These calculated values have been blurred a little, so none is exact

According to approximate HSE06, a complex of B substituting for C and a F interstitial in 4H-SiC has a location of ε(+1/0) above the valence band edge of 0.46 eV.

According to approximate HSE06, La replacing a Hf atom beside La in place of one Hf atom in monoclinic HfO2 has a binding energy (Fermi level at the conduction band's bottom) of 0.25 eV.